Estimated by a model fitted to DFT

1. h-BN (P63/mmc), Cl at a site normally held by N directly beside a single H interstitial: ML-predicted HSE06 charge-neutral pair binding energy 3.83 eV
2. monoclinic HfO2, nearest-neighbour configuration of an interstitial Li atom and the Re_Hf substitutional defect: ML-predicted HSE06 (remark: shallow levels aren't counted) location of ε(+2/+1) above the valence band edge 3.46 eV
3. zinc-blende SiGe (F-43m), nickel in place of one silicon atom paired with platinum replacing a germanium atom, an ordered alloy: ML-estimated HSE06 (remark: shallow levels aren't counted) transition level above valence band (-1/-2) 0.84 eV
4. 4H-SiC (P63mc), substitutional magnesium on the silicon sublattice paired with a sodium interstitial: ML-estimated HSE06 (remark: shallow levels aren't counted) +1/0 charge-state transition energy above the VBM 0.28 eV
5. α-Al2O3 (R-3c), one In atom in place of a host Al atom with a single Ca atom replacing Al as its nearest neighbour: estimated HSE06 (remark: shallow levels aren't counted) E(+2/+1) − E_VBM 0.21 eV
6. α-quartz SiO2, Al on Si's site next to Lu on Si's site: estimated HSE06 (remark: shallow levels aren't counted) 0/-1 level, VBM-referenced 1.76 eV
7. bixbyite In2O3, Cd_In-Hf_In pair: estimated HSE06 binding energy with the Fermi level at the host's own trapped hole's level -0.14 eV
8. B1 MgO, 1NN complex of one H atom in an interstitial position with the Sc_Mg substitutional defect: ML-HSE06 (remark: shallow levels aren't counted) thermodynamic charge transition level (+2/0) from the valence band 4.06 eV
9. hafnon, HfSiO4, Cl_O-Sn_Hf pair: surrogate HSE06 pair binding energy for a Fermi level at mid-gap 0.38 eV
10. crystalline InGaZnO4, with Ga and Zn ordered in rows, Ga_In-La_Zn complex: surrogate HSE06 binding energy for all-neutral constituents 0.16 eV
11. ZrO2 (P42/nmc), Na interstitial in the +1 charge state, tetragonal: estimated r2SCAN migration barrier 2.11 eV
12. alpha-GaN, first-neighbour pair formed by Hf substituting for Ga and As occupying one N site: estimated HSE06 Fermi-level-dependent binding energy at the conduction band's bottom -0.17 eV